Estimated by a model fitted to DFT

| Compound | Theory | Work of separation [J m-2] |
|---|---|---|
| LaTaO4 (100) on perovskite CaSnO3 (010) | ML-predicted r²SCAN+rVV10 | 1.4 |
| InP (100) on NiO (100) | ML-predicted r²SCAN+rVV10 | 1.1 |
| KHoS2 (10-11) on La2O2Se (0001) | ML-predicted r²SCAN+rVV10 | 0.5 |
| ScRh3 (111) on NbPd3 (112) | ML-predicted r²SCAN+rVV10 | 4.7 |